Within ML-r2SCAN meta-GGA, TiRu in contact with ZnS(110) is found to have an interface energy of 0.93 J/m².